Estimates, from a fitted model

# ML-estimated highest zone-centre phonon frequency [cm-1]; ML-estimated formation enthalpy [eV/atom]
La3Ga5Se12: 280 -1.3
KNb(GeO3)3: 990 -2.2
B12W: 1100 -0.09
CrSeBr: 290 -0.9
Rb2Dy4Tl3.98Na0.02S9: 280 -1.6
PtCrO2: 720 -1.6
Rb(ReS3)2: 480 -0.66
Cs5HfAs3 (No. 14): 230 -0.68
AgO2: 730 0.08
Ag2Te3O8: 750 -0.9
NaZnCO3F: 1600 -2.0
Na2Cu(WO4)2: 950 -2.1
Cl6CoRb2: 340 -1.5
Li4CdAs2: 380 -0.67
Ca0.93Fe0.07O: 420 -3.1
Sr1.79La0.21RhO4: 690 -2.4
Li2CuAs2O7: 980 -1.7
BrNO: 1500 0.08
K2MnO2: 500 -1.7
HoSc2F9 (No. 164): 590 -4.3
SrGaGeH: 1100 -0.48
NaVOF4: 980 -2.8
Nb2NiSe6 (No. 60): 310 -0.74
YMg3P3 (P63/mmc): 350 -1.1
GaAs0.47P0.53: 370 -0.46
DySi2In2: 340 -0.35
KSi2As2: 500 -0.39
Sr2TiSnO6: 790 -3.0
Ge3Ni2S3: 380 -0.37
Nd0.85La0.15MnO3: 620 -3.0
Cu2H6Ru (Fm-3m): 1600 0.10
Mo0.15Ir0.85O2: 800 -1.0